# Learned estimates of DFT results for known or invented materials (not calculations)

With ML-r2SCAN+rVV10 with HSE06 band edges, we obtain for interstitial Ag in In7AlP8 (F-43m) (in the growth that favours it most) (remark: further charges may be stable) a ΔHf (EF = E_VBM + Eg/2) of 1.51 eV.
Calculations on the P vacancy in Ba₄P₂S (I4̄2d, #122) (in the growth that favours it most) with ML-r2SCAN+rVV10 with HSE06 band edges (remark: further charges may be stable) yield a ΔHf (EF = E_VBM + Eg/2) of -0.09 eV.
With an ML model of the study of a defect (r2SCAN, against HSE06's band edges, with one trapped carrier's self-interaction removed), we obtain for a La-for-Ba substitution in Ba₃PtZrSe₂S₄ (Cc, #9) (remark: further charges may be stable) a ΔHf of the defect at EF = E_VBM + Eg/2 in its most favorable growth limit of 0.48 eV.
With ML-r2SCAN with HSE06 band edges, we obtain for the Ta vacancy in Na₂CaTaAs₃ (Pnma, #62) (in the growth that favours it most) (remark: further charges may be stable) a ΔHf (EF = E_VBM + Eg/2) of 1.99 eV.
Calculations on Se on the As site in CdInTeAsSe₃ (P222₁, #17) (in the growth that favours it most) with ML-r2SCAN+rVV10 with HSE06 band edges (remark: further charges may be stable) yield a ΔHf (EF = E_VBM + Eg/2) of 1.13 eV.
With ML-r2SCAN with HSE06 band edges, we obtain for S on Nb's site in Ba6SNb4O18 (R-3m) (in the growth that favours it most) (remark: further charges may be stable) a ΔHf (EF = E_VBM + Eg/2) of 0.42 eV.
With ML-r2SCAN with HSE06 band edges, we obtain for Zr on the Ca site in CaZrNb₂O₈ (P2, #3) (in the growth that favours it most) (remark: further charges may be stable) a ΔHf (EF = E_VBM + Eg/2) of -2.34 eV.
Calculations on C on Ge's site in LiGeSiP3 (Cm) (in the growth that favours it most) with ML-r2SCAN with HSE06 band edges (remark: further charges may be stable) yield a ΔHf (EF = E_VBM + Eg/2) of 2.19 eV.
Calculations on Sn on the Ag site in Ag₂SnTeS₂ (Cmc2₁, #36) (in the growth that favours it most) with ML-r2SCAN+rVV10 with HSE06 band edges (remark: further charges may be stable) yield a ΔHf (EF = E_VBM + Eg/2) of 0.76 eV.
Calculations on the O vacancy in Mg₂BeO₃ (Pm, #6) (in the growth that favours it most) with ML-r2SCAN with HSE06 band edges (remark: further charges may be stable) yield a ΔHf (EF = E_VBM + Eg/2) of 0.60 eV.
Calculations on H in an interstitial position in C₇N₂S₂F₅ (C2/c, #15) with an ML model of the study of a defect (r2SCAN+rVV10, against HSE06's band edges) (remark: further charges may be stable) yield a ΔHf of the defect at EF = E_VBM + Eg/2 in its most favorable growth limit of 1.12 eV.
Calculations on an As-for-Sn substitution in ordered Sn₀.₅Ge₀.₅O₂ (Cmmm, #65) (in the growth that favours it most) with ML-r2SCAN with HSE06 band edges (remark: further charges may be stable) yield a ΔHf (EF = E_VBM + Eg/2) of -0.94 eV.
With ML-r2SCAN with HSE06 band edges, we obtain for H in an interstitial position in SrSO₄ (Pnma, #62) (in the growth that favours it most) (remark: further charges may be stable) a ΔHf (EF = E_VBM + Eg/2) of 1.92 eV.
Calculations on the S vacancy in BaAu₃GaS₄ (C2/c, #15) (in the growth that favours it most) with ML-r2SCAN+rVV10 with HSE06 band edges (remark: further charges may be stable) yield a ΔHf (EF = E_VBM + Eg/2) of 1.59 eV.
Calculations on a Li-for-Zn substitution in Ag₂ZnGeTe₄ (I4̄, #82) (in the growth that favours it most) with ML-r2SCAN+rVV10 with HSE06 band edges (remark: further charges may be stable) yield a ΔHf (EF = E_VBM + Eg/2) of 0.08 eV.
Calculations on interstitial H in In3PO4 (P63) (in the growth that favours it most) with ML-r2SCAN with HSE06 band edges (remark: further charges may be stable) yield a ΔHf (EF = E_VBM + Eg/2) of 1.50 eV.